Rough figures, taken from calculations and perturbed at random.

The entry for Immm K2PtS2(011) on Fm-3m SrF2(111) records the approximate r2SCAN+rVV10 with HSE06 band edges band offset VBM(K₂PtS₂) − VBM(SrF₂) as about 5.14 eV.
Approximate HSE06 | the Si–O complex (Si_Ga–O_P) in GaP | complex binding energy (isolated defects minus complex) for Fermi energy at mid-gap | -0.07 eV
Method: approximate PBE0; property: (+/0) donor level above the valence band; structure: the Sc–Nb complex (Sc_Hf–Nb_Hf) in m-HfO₂; value: 0.3 eV.
This section concerns the Sn–In complex (Sn_Hf–In_Hf) in monoclinic HfO₂ (P2₁/c, monoclinic), whose complex binding energy (isolated defects minus complex) for (In_Hf-Sn_Hf)⁰ from In_Hf⁰ + Sn_Hf⁰ in approximate PBE0 is 0.2 eV.
Approximate HSE06+SOC puts the band offset VBM(GaAs) − VBM(Hg₀.₅Mg₀.₅S₀.₈₇₅Te₀.₁₂₅) for the GaAs/Hg₀.₅Mg₀.₅S₀.₈₇₅Te₀.₁₂₅ interface (substrate: Cd₀.₆₂₅Mg₀.₃₇₅S(110)) at 1.08 eV.
Note on migration of the Ge_Ga–V_Ga pair in GaSb (q = -2): E_mig for 3D diffusion with approximate HSE06 is 2.32 eV.
At the approximate HSE06 level, the (2+/0) transition level above the valence band for the vacancy–N complex (V_In–N_O) in cubic In₂O₃ is about 2.23 eV.
In this work, the metastable (-/2-) double acceptor level above the valence band for the F–F complex (F_O–F_O) in zircon-type HfSiO₄ (remark: the host may rearrange around F_O–F_O(-2)) at the approximate r²SCAN level is about 5.0 eV.
Turning to monolayer InSe on Tl(0001), the approximate r2SCAN+rVV10 unrelaxed separation energy per unit area amounts to 0.1 J/m2.
